ML estimates for known or invented materials (not first-principles results):

crystal	symmetry	system	functional	remark	result
BaY2SnSe6	Ima2	(010) surface, from the bulk band edges	ML-r²SCAN	-	E_vac − E_VBM 5.99 eV
diamond(001) covered by TiAl2	-	-	ML-r²SCAN	-	interface energy per unit area 3.42 J/m2
Ag3GeBi2Pd12Au2	P21/m	-	ML-HSE06	-	estimated bandgap energy 0.00 eV
trigonal BaMg2P2(0001)/tetragonal Dy2O2Te(103) heterointerface	-	-	ML-r2SCAN+rVV10 with HSE06 band edges	4f levels left out	valence band lineup (BaMg2P2 measured from Dy2O2Te) -0.05 eV